Estimated by a model fitted to DFT

Formula; Theory; Remark; Result
Mo(110)/NiSi(210) (MnP type); estimated r2SCAN+rVV10; this method has passed no lab check, and failed one on pairs that react; reversible work per unit area to separate the interface into two free surfaces 4 J m-2
Si(100) with a LiOH(001) overlayer; estimated r2SCAN+rVV10; -; work per unit area to separate the interface into two free surfaces 0.2 J m-2
ZnGa2Te4(100) with a CsAu(100) overlayer; estimated r2SCAN+rVV10; -; work per unit area to separate the interface into two free surfaces 1 J m-2
B6As(01-12) with an YGa2(10-11) overlayer; estimated r2SCAN+rVV10; this method failed a lab check: work of separation; work per unit area to separate the interface into two free surfaces 2.3 J m-2